Values estimated by a neural network for known or invented materials

With ML-r²SCAN+rVV10 with HSE06 band edges, we obtain for KCl (110) (Fm$\bar{3}$m)/K$_2$SiF$_6$ (110) (Fm$\bar{3}$m) a valence band step from K$_2$SiF$_6$ to KCl of 2.91 eV.
With ML-r²SCAN+rVV10 with HSE06 band edges, we obtain for Bi$_2$Se$_3$ (0001) (R$\bar{3}$m)/WO$_3$ (001) (P4/nmm) a valence band step from WO$_3$ to Bi$_2$Se$_3$ of 1.89 eV.
Calculations on CaTiO$_3$ (001) (Pnma)/SrZrO$_3$ (100) (Pm$\bar{3}$m), lattice match 3 with ML-r²SCAN+rVV10 with HSE06 band edges yield a valence band step from SrZrO$_3$ to CaTiO$_3$ of -0.50 eV.
Calculations on TlErS$_2$ (0001) (R$\bar{3}$m)/TiO$_2$ (101) (P4$_2$/mnm) with ML-r²SCAN+rVV10 with HSE06 band edges (remark: 4f levels left out) yield a valence band step from TiO$_2$ to TlErS$_2$ of 3.05 eV.
With ML-r²SCAN+rVV10 with HSE06 band edges, we obtain for Fm-3m Na2O(110) on I4/mmm Ca4P2O(001) a valence band step from Ca$_4$P$_2$O to Na$_2$O of -2.54 eV.
Calculations on GdScO$_3$ (001) (Pnma)/ThSiO$_4$ (100) (I4$_1$/amd) with ML-r²SCAN+rVV10 with HSE06 band edges (remark: 4f levels left out) yield a valence band step from ThSiO$_4$ to GdScO$_3$ of 0.90 eV.
Calculations on Fdd2 Au2O3(110) on Cmcm Ta3N5(001) with ML-r²SCAN+rVV10 with HSE06 band edges yield a valence band step from Ta$_3$N$_5$ to Au$_2$O$_3$ of -0.53 eV.
Calculations on GeSb$_2$Te$_4$ (0001) (R$\bar{3}$m)/Sr$_2$Nb$_2$O$_7$ (010) (Cmc2$_1$) with ML-r²SCAN+rVV10 with HSE06 band edges yield a valence band step from Sr$_2$Nb$_2$O$_7$ to GeSb$_2$Te$_4$ of 2.82 eV.